Task: estimate the ML-r²SCAN with HSE06 band edges result for interstitial K in C (Fd-3m) (in the growth that favours it most) (remark: further charges may be stable).
Answer: formation energy ΔEf with the Fermi level at the center of the bandgap 8.67 eV

Task: estimate the ML-r²SCAN+rVV10 with HSE06 band edges result for Mg on Ca's site in Ca5MnP4 (Cm) (in the growth that favours it most) (remark: further charges may be stable).
Answer: formation energy ΔEf with the Fermi level at the center of the bandgap 0.42 eV

Q: What does ML-r²SCAN with HSE06 band edges give for a Ge atom occupying a P lattice site in phosphorus(V) oxide (C2/c) (in the growth that favours it most) (remark: further charges may be stable)?
A: The formation energy ΔEf with the Fermi level at the center of the bandgap is 0.03 eV.

Q: What does ML-r²SCAN with HSE06 band edges give for an Al vacancy in Al4GeO8 (Pnma) (in the growth that favours it most) (remark: further charges may be stable)?
A: The formation energy ΔEf with the Fermi level at the center of the bandgap is 3.47 eV.

Q: What does ML-r²SCAN+rVV10 with HSE06 band edges give for Te vacancy in HgZn2Te3 (Cmc21) (in the growth that favours it most) (remark: further charges may be stable)?
A: The formation energy ΔEf with the Fermi level at the center of the bandgap is 1.69 eV.

Q: What does ML-r²SCAN with HSE06 band edges give for the H interstitial in LiCuO (I4/mmm) (in the growth that favours it most) (remark: further charges may be stable)?
A: The formation energy ΔEf with the Fermi level at the center of the bandgap is 1.74 eV.

Q: What does an ML model of the study of a defect (r²SCAN, against HSE06's band edges, with one trapped carrier's self-interaction removed) give for the H interstitial in barium aluminum niobate (Fm-3m) (remark: further charges may be stable)?
A: The ΔHf of the defect at EF = E_VBM + Eg/2 in its most favorable growth limit is 1.09 eV.

Q: What does ML-r²SCAN with HSE06 band edges give for a Li atom occupying a Sr lattice site in BaSrAsF (P4/nmm) (in the growth that favours it most) (remark: further charges may be stable)?
A: The formation energy ΔEf with the Fermi level at the center of the bandgap is 0.73 eV.

Q: What does ML-r²SCAN with HSE06 band edges give for interstitial Ru in TbSF (P4/nmm) (in the growth that favours it most) (remark: further charges may be stable)?
A: The formation energy ΔEf with the Fermi level at the center of the bandgap is 3.96 eV.

Task: estimate the ML-r²SCAN with HSE06 band edges result for I on Se's site in PtSnSe (Pca21) (in the growth that favours it most) (remark: further charges may be stable).
Answer: formation energy ΔEf with the Fermi level at the center of the bandgap 1.26 eV

Task: estimate the ML-r²SCAN with HSE06 band edges result for a N atom occupying an O lattice site in Cu2VAlO4 (P-3m1) (in the growth that favours it most) (remark: further charges may be stable).
Answer: formation energy ΔEf with the Fermi level at the center of the bandgap 2.30 eV

Q: What does an ML model of the study of a defect (r²SCAN, against HSE06's band edges) give for a W atom occupying a Ta lattice site in Zn4Ta2O9 (P-3c1) (remark: further charges may be stable)?
A: The ΔHf of the defect at EF = E_VBM + Eg/2 in its most favorable growth limit is -0.36 eV.

Q: What does an ML model of the study of a defect (r²SCAN, against HSE06's band edges) give for an Al atom occupying a Ti lattice site in ordered Ti0.5Hf0.5O2 (P3121) (remark: further charges may be stable)?
A: The ΔHf of the defect at EF = E_VBM + Eg/2 in its most favorable growth limit is 0.44 eV.

Q: What does ML-r²SCAN with HSE06 band edges give for a Na vacancy in NaTaO2 (P63/mmc) (in the growth that favours it most) (remark: further charges may be stable)?
A: The formation energy ΔEf with the Fermi level at the center of the bandgap is -0.57 eV.

Q: What does ML-r²SCAN with HSE06 band edges give for the Au interstitial in zinc-blende boron nitride (in the growth that favours it most) (remark: further charges may be stable)?
A: The formation energy ΔEf with the Fermi level at the center of the bandgap is 8.67 eV.

Q: What does ML-r²SCAN+rVV10 with HSE06 band edges give for a Li atom occupying a Hg lattice site in AgHg2AlTe4 (I-42m) (in the growth that favours it most) (remark: further charges may be stable)?
A: The formation energy ΔEf with the Fermi level at the center of the bandgap is 0.19 eV.